Learned estimates of DFT results for real and hypothetical materials.

* iridium containing dissolved strontium at 500 kelvin: ML-DFT (r2SCAN) grain boundary segregation free energy -2.29 eV
* Cu(001)/Ga$_2$O$_3$(01$\bar{1}$2) (corundum type): ML-r²SCAN+rVV10 with HSE06 band edges Schottky barrier Φ$_n$ 1.34 eV
* amorphous Hf41Al34Si14Sr11 oxide: ML-DFT (r2SCAN) (remark: a learned potential made the glass) static relative permittivity ε$_r$ 12.1
* MnFeGe$_2$Ir$_4$ (space group Ima2), (211)-oriented surface: ML-DFT (r2SCAN) E$_{vac}$ − E$_F$ 4.75 eV